Neural-network predictions for materials that may not exist (not simulated directly).

1. RaHg₂Tl₂ (P4₂/mnm, no. 136): ML-r2SCAN interband imaginary permittivity ε″ at 1 eV 39.2
2. monoclinic As₂Se₃ (010)/cubic RbF (100) interface: ML-r2SCAN+rVV10 with HSE06 band edges conduction band offset of As₂Se₃ with respect to RbF -3.70 eV
3. Ca₂Cu₂Ba₃ (Cmcm, no. 63): ML-r2SCAN ρ·λ 34.2 ×10⁻¹⁶ Ω m²
4. AuZn₃ (Iba2, no. 45): ML-r2SCAN B/G 2.98